Estimated by a model fitted to DFT

Compound & Symmetry & System & Method & Remark & Result \\
\hline
HfZrO$_{4}$ (hafnium zirconate) & #7 & Sb–vacancy defect pair (Sb$_{\mathrm{Zr}}$–V$_{\mathrm{Hf}}$), an ordered alloy & estimated DFT-HSE06 & shallow levels aren't counted & (−5/−3) charge transition level above the VBM 4.5 eV \\
wurtzite gallium mononitride & - & Lu–Ti defect pair (Lu$_{\mathrm{Ga}}$–Ti$_{\mathrm{Ga}}$) & ML-DFT-HSE06 & shallow levels aren't counted & (0/+1) charge transition level above the VBM 2.86 eV \\
rutile tin(IV) oxide & - & Li–P defect pair (Li$_{\mathrm{Sn}}$–P$_{\mathrm{O}}$) & estimated DFT-HSE06 & shallow levels aren't counted & (0/+1) charge transition level above the VBM 2.28 eV \\
monoclinic zirconium(IV) oxide & #14 & B–Sc defect pair (B$_{\mathrm{Zr}}$–Sc$_{\mathrm{Zr}}$) & estimated DFT-HSE06 & shallow levels aren't counted & (0/+1) charge transition level above the VBM 0.75 eV \\
rutile titanium(IV) oxide & #136 & La–Na defect pair (La$_{\mathrm{Ti}}$–Na$_{\mathrm{i}}$) & ML-DFT-HSE06 & shallow levels aren't counted & (0/+1) charge transition level above the VBM 0.46 eV \\
zircon (ZrSiO$_{4}$) & - & Li–Se defect pair (Li$_{\mathrm{Zr}}$–Se$_{\mathrm{O}}$) & surrogate DFT-HSE06 & shallow levels aren't counted & (+1/+2) charge transition level above the VBM 0.94 eV \\
beta-Ga2O3 & C2/m & P on O's site next to Sn on Ga's site & ML-predicted DFT-HSE06 & shallow levels aren't counted & (+2/+4) charge transition level above the VBM 1.35 eV \\
diamond-cubic Ge & Fd-3m & As on Ge's site next to interstitial C & surrogate DFT-HSE06 & shallow levels aren't counted & (0/+1) charge transition level above the VBM 0.38 eV \\
cubic boron nitride & - & P–O defect pair (P$_{\mathrm{N}}$–O$_{\mathrm{i}}$) & estimated DFT-HSE06 & shallow levels aren't counted & (−2/0) charge transition level above the VBM 4.47 eV \\
alpha-quartz silicon(IV) oxide & #154 & C–C defect pair (C$_{\mathrm{O}}$–C$_{\mathrm{i}}$) & ML-estimated DFT-HSE06 & shallow levels aren't counted & (+1/+2) charge transition level above the VBM 1.72 eV \\
monoclinic HfO2 & P21/c & interstitial H next to interstitial Mn & ML-estimated DFT-HSE06 & shallow levels aren't counted & (0/+1) charge transition level above the VBM 3.64 eV \\
rhombohedral perovskite lanthanum aluminium oxide & - & C–H defect pair (C$_{\mathrm{O}}$–H$_{\mathrm{i}}$) & ML-estimated DFT-HSE06 & shallow levels aren't counted & (+3/+5) charge transition level above the VBM 2.01 eV \\
cubic gallium monophosphide & - & In–Li defect pair (In$_{\mathrm{Ga}}$–Li$_{\mathrm{Ga}}$) & estimated DFT-HSE06 & shallow levels aren't counted & (−1/0) charge transition level above the VBM 0.15 eV \\
4H-carborundum & - & Be–Ca defect pair (Be$_{\mathrm{Si}}$–Ca$_{\mathrm{C}}$) & ML-DFT-HSE06 & shallow levels aren't counted & (−1/0) charge transition level above the VBM 1.89 eV \\
corundum (aluminum(III) oxide) & - & Fe–Y defect pair (Fe$_{\mathrm{Al}}$–Y$_{\mathrm{Al}}$) & ML-predicted DFT-HSE06 & shallow levels aren't counted & (−2/−1) charge transition level above the VBM 7.35 eV \\
beta-trisilicon tetranitride & - & P–Sr defect pair (P$_{\mathrm{Si}}$–Sr$_{\mathrm{Si}}$) & ML-DFT-HSE06 & shallow levels aren't counted & (−3/−1) charge transition level above the VBM 4.9 eV \\